{"formula": "Al0.0625Ga0.9375N/In0.3125Al0.6875N heterojunction, strained to GaN (0001)", "xc": "ML-HSE06 + SOC", "estimated energy gap of the first layer [eV]": 3.36}
{"formula": "gallium antimonide/Hg0.3125Cd0.6875Se heterojunction, strained to GaSb (001)", "xc": "ML-HSE06 + SOC", "estimated energy gap of the first layer [eV]": 0.59}
{"formula": "In0.3125Ga0.6875As0.6875Sb0.3125/In0.3125Al0.6875P heterojunction, strained to GaSb (001)", "xc": "ML-HSE06 + SOC", "estimated energy gap of the first layer [eV]": 0.217}
{"formula": "In0.3125Ga0.6875As/In0.625Al0.375As0.875P0.125 heterojunction, strained to Hg0.25Cd0.75S (001)", "xc": "ML-HSE06 + SOC", "estimated energy gap of the first layer [eV]": 0.64}
{"formula": "Si0.78125Ge0.21875/Si0.40625Sn0.59375 heterojunction, strained to InP (001)", "xc": "ML-HSE06 + SOC", "estimated energy gap of the first layer [eV]": 0.392}
{"formula": "Ge0.875Sn0.125/Si0.625Ge0.375 heterojunction, strained to Si0.5Ge0.5 (001)", "xc": "ML-HSE06 + SOC", "estimated energy gap of the first layer [eV]": 0.291}
{"formula": "CdS0.8125Se0.1875/Al0.9375Ga0.0625As0.4375Sb0.5625 on GaAs(001)", "xc": "ML-HSE06 + SOC", "estimated energy gap of the first layer [eV]": 1.79}
{"formula": "Al0.25Ga0.75As/InAs on GaAs(110)", "xc": "ML-HSE06 + SOC", "estimated energy gap of the first layer [eV]": 1.61}
{"formula": "In0.9375Ga0.0625As/Al0.3125Ga0.6875P0.125Sb0.875 on InP(110)", "xc": "ML-HSE06 + SOC", "estimated energy gap of the first layer [eV]": 0.354}
{"formula": "In0.375Ga0.625As0.8125Sb0.1875/In0.4375Al0.5625As0.375P0.625 heterojunction, strained to GaP (001)", "xc": "ML-HSE06 + SOC", "estimated energy gap of the first layer [eV]": 0.528}
{"formula": "Hg0.25Mg0.75Se/Al0.375Ga0.625Sb heterojunction, strained to In0.875Al0.125As (001)", "xc": "ML-HSE06 + SOC", "estimated energy gap of the first layer [eV]": 2.07}
{"formula": "cadmium telluride/Hg0.125Mg0.875Te heterojunction, strained to CdTe (110)", "xc": "ML-HSE06 + SOC", "estimated energy gap of the first layer [eV]": 1.27}